Machine-learning estimates, not calculations

| Compound | Functional | Work of separation [J/m²] |
|---|---|---|
| cubic Li<sub>3</sub>Sb(110) covered by tetragonal NiF<sub>2</sub>(110) | ML-estimated r2SCAN+rVV10 | 1.29 |